Learned estimates of DFT results for known or invented materials

## Mg₂Ge₃O₈ (C2/m), aluminum dopant on a germanium site (Al_Ge)
ML-hybrid DFT (HSE06) results
remark: further charges may be stable
trap level E_t − E_v (0/-1): 1.0 eV

## amorphous Al₂O₃ covered by Ca₃Ga
ML-DFT (r2SCAN) results
remark: a learned potential made the glass
work per unit area to separate the interface without relaxation: 2.8 J m⁻²

## ScNbRh₂Bi₂ intermetallic (Pmn2₁), (210) facet
ML-r2SCAN+rVV10 results
IP: 4.1 eV

## yttrium nickel zirconium silicide (Y₃NiZr₃Si₂) (P6̄2m)
ML-DFT (r2SCAN) results
ħω_p: 2.4 eV